At the ML-r2SCAN+rVV10 level, the rhombohedral PuCu<sub>2</sub>H<sub>8</sub>C<sub>8</sub>I<sub>7</sub>N<sub>4</sub> (0001) surface (R-3) (from the bulk band edges) shows an ionization energy of 5.0 eV.
According to ML-r²SCAN, the orthorhombic AlO<sub>4</sub>N (1 0 0) surface (Pca2<sub>1</sub>) (from the bulk band edges) has an ionization energy of 8.5 eV.
At the ML-r²SCAN level, the (001) surface of BaY2ZnO5 (Pnma) (from the bulk band edges) shows an ionization energy of 4.0 eV.
According to ML-r²SCAN, the monoclinic MoO<sub>3</sub> (1 1 -2) surface (P2<sub>1</sub>/c) (from the bulk band edges) has an ionization energy of 8.4 eV.
At the ML-r2SCAN+rVV10 level, the triclinic K<sub>2</sub>Si<sub>2</sub>OF<sub>8</sub> (1 0 -1) surface (P1) (from the bulk band edges) shows an ionization energy of 7.7 eV.
At the ML-HSE06 level, the (10-11) surface of CrSb2O6 (P-31m) (from the bulk band edges) shows an ionization energy of 6.7 eV.
At the ML-r²SCAN level, the (100) surface of Sr2GaRuO6 (C2/m) (from the bulk band edges) shows an ionization energy of 5.5 eV.
At the ML-HSE06 level, the cubic B<sub>4</sub>SbAs<sub>3</sub> (1 0 0) surface (P-43m) (from the bulk band edges) shows an ionization energy of 5.1 eV.
According to ML-HSE06, the zincblende MgTe (1 0 0) surface (from the bulk band edges) has an ionization energy of 7.2 eV.
According to ML-HSE06, the orthorhombic Al<sub>3</sub>YSrO<sub>7</sub> (0 1 0) surface (Cmm2) (from the bulk band edges) has an ionization energy of 6.9 eV.
At the ML-r²SCAN level, the monoclinic Ag<sub>3</sub>CuFeTiO<sub>6</sub> (1 0 0) surface (C2/m) (from the bulk band edges) shows an ionization energy of 5.1 eV.
At the ML-r²SCAN level, the (10-17) surface of Ba2Bi2NiW2O12 (R-3) (from the bulk band edges) shows an ionization energy of 6.0 eV.
At the ML-HSE06 level, the (102) surface of CuSO4 (Pnma) (from the bulk band edges) shows an ionization energy of 9.2 eV.
At the ML-HSE06 level, the monoclinic C<sub>14</sub>H<sub>16</sub>O<sub>3</sub> (0 1 0) surface (P2<sub>1</sub>/m) (from the bulk band edges) shows an ionization energy of 5.8 eV.
At the ML-HSE06 level, the monoclinic Sn<sub>2</sub>Mg<sub>2</sub>As<sub>3</sub>P (1 0 0) surface (C2) (from the bulk band edges) shows an ionization energy of 5.6 eV.
At the ML-HSE06 level, the monoclinic C<sub>2</sub>H<sub>6</sub>P<sub>2</sub>S<sub>6</sub> (1 0 0) surface (P2<sub>1</sub>/c) (from the bulk band edges) shows an ionization energy of 6.2 eV.
At the ML-r2SCAN+U level, the rhombohedral BaNiC<sub>2</sub>O<sub>6</sub> (0001) surface (R-3) (from the bulk band edges) shows an ionization energy of 5.2 eV.
According to ML-HSE06, the (001) surface of Sn3(PO4)2 (P21/c) (from the bulk band edges) has an ionization energy of 6.4 eV.
According to ML-r2SCAN+rVV10, the (001) surface of Rb3Al2P3 (P21/m) (from the bulk band edges) has an ionization energy of 1.9 eV.
At the ML-HSE06 level, the monoclinic La<sub>3</sub>GaO<sub>8</sub>H<sub>3</sub> (3 0 -1) surface (P2<sub>1</sub>/m) (from the bulk band edges) shows an ionization energy of 6.2 eV.
According to ML-HSE06, the tetragonal NiNaCs<sub>2</sub>Cl<sub>6</sub> (0 0 1) surface (I4/mmm) (from the bulk band edges) has an ionization energy of 6.8 eV.
According to ML-HSE06, the orthorhombic AlBiTe (1 0 1) surface (Pnma) (from the bulk band edges) has an ionization energy of 5.2 eV.
According to ML-r²SCAN, the orthorhombic Hf<sub>3</sub>Na<sub>6</sub>TeO<sub>12</sub> (1 0 0) surface (Cmce) (from the bulk band edges) has an ionization energy of 4.9 eV.
According to ML-r²SCAN, the tetragonal Zn<sub>2</sub>SiO<sub>4</sub> (1 1 0) surface (P4<sub>1</sub>22) (from the bulk band edges) has an ionization energy of 6.7 eV.